Within ML-r²SCAN, a Pt₇Cu/CdS(0001) Schottky contact is found to have an interfacial energy per unit area (γ_int) of 0.85 J m⁻². an AuCu₃/Si(111) Schottky contact, with Au segregated at the interface was studied in ML-r²SCAN, where its interfacial energy per unit area (γ_int) equals 0.61 J m⁻². a Ti₃Rh₅/InAlP₂(110) Schottky contact was studied in ML-r²SCAN, where its interfacial energy per unit area (γ_int) equals 0.49 J m⁻². Within ML-r²SCAN, a Sc₃RuC₄/GaP(001) Schottky contact is found to have an interfacial energy per unit area (γ_int) of -0.34 J m⁻². a ZrIr₂/Cd₂SeTe(001) Schottky contact was studied in ML-r²SCAN, where its interfacial energy per unit area (γ_int) equals 0.73 J m⁻². a TaPd₂/CdTe(001) Schottky contact was studied in ML-r²SCAN, where its interfacial energy per unit area (γ_int) equals 0.80 J m⁻². CoIn3 on GaP(001) was studied in ML-r²SCAN, where its interfacial energy per unit area (γ_int) equals 0.69 J m⁻². Within ML-r²SCAN, a Ti₂Ga/InAlAs₂(001) Schottky contact is found to have an interfacial energy per unit area (γ_int) of 0.28 J m⁻². Yb3Ge5 on GaP(110) was studied in ML-r²SCAN, where its interfacial energy per unit area (γ_int) equals 0.11 J m⁻². Within ML-r²SCAN, a Sc₃CoC₄/α-Ga₂O₃(0001) Schottky contact is found to have an interfacial energy per unit area (γ_int) of -4.38 J m⁻². HfMo2 on CdZnTe2(001) was studied in ML-r²SCAN, where its interfacial energy per unit area (γ_int) equals 0.75 J m⁻². Within ML-r²SCAN, RhSn2 on ZnS(001) is found to have an interfacial energy per unit area (γ_int) of 1.01 J m⁻².